A fitted model's guesses for possibly hypothetical materials (not simulated directly).

At the ML-r²SCAN level, Ca₃PrPt (C2/m, No. 12) shows a resistivity times mean free path along worst axis of 45.6 ×10⁻¹⁶ Ω m².
At the ML-r²SCAN level, CaPd4Ga2 (P42/mnm) shows a resistivity times mean free path along worst axis of 18.4 ×10⁻¹⁶ Ω m².
At the ML-r²SCAN level, Sr₈LaTh₃Ru₄ (P1, No. 1) shows a resistivity times mean free path along worst axis of 64 ×10⁻¹⁶ Ω m².
According to ML-r²SCAN, RbZr₄Se₈ (R3̄m, No. 166) has a resistivity times mean free path along worst axis of 461 ×10⁻¹⁶ Ω m².